Learned estimates of DFT results.

We ran ML-r²SCAN on a trigonal SrTi₂Ge₂(011̄3) slab in P3̄m1 and found that its surface energy γ is 1.04 J/m².
We ran ML-r²SCAN on an orthorhombic La₃AlO₆(110) slab in Cmc2₁ and found that its surface energy γ is 0.91 J/m².
When a tetragonal AuGaTe₂(001) slab in I4̄2m is calculated with ML-r²SCAN, the surface energy γ is 0.11 J/m².
We ran ML-r²SCAN on an orthorhombic AcLaScAlN₄(110) slab in Pmc2₁ and found that its surface energy γ is 1.11 J/m².